# ML estimates for possibly hypothetical materials (not simulated directly)

According to ML-r2SCAN+rVV10, glassy Co0.49N0.32C0.12H0.07 (density 2.771 g/cm³) (remark: a learned potential made the glass) has an E of 248 GPa.

According to ML-HSE06 + SOC, In0.3125Ga0.6875As/In0.25Al0.75As0.8125Sb0.1875 on InP(001) (remark: this method failed a lab check) has a ΔEv (In0.3125Ga0.6875As relative to In0.25Al0.75As0.8125Sb0.1875) of 0.22 eV.